1. amorphous S92Ti8 oxide: ML-DFT-r2SCAN (remark: a learned potential made the glass) formation energy per atom -1.97 eV atom⁻¹
2. amorphous Ga68La19Nb13 oxide: ML-DFT-r2SCAN (remark: a learned potential made the glass) formation energy per atom -2.63 eV atom⁻¹